Estimated by a model fitted to DFT

crystal, case, functional, remark, donor level (1+/0) above Ev [eV]
rock-salt MgO, complex of a lithium dopant on a magnesium site and a lutetium dopant on a magnesium site, ML-predicted HSE06, shallow levels aren't counted, 0.04